{"compound": "AgIn3P2Po2", "space_group": "P-4m2", "method": "ML-r2SCAN+rVV10 shifted to the HSE06 gap", "long-wavelength refractive index": 3.5}
{"compound": "Nb4Ti", "space_group": "I4/m", "method": "ML-DFT (r2SCAN)", "remark": "probably metallic, and in good metals electrons carry most of the heat", "glass limit of κ_lat [W/m·K]": 0.69}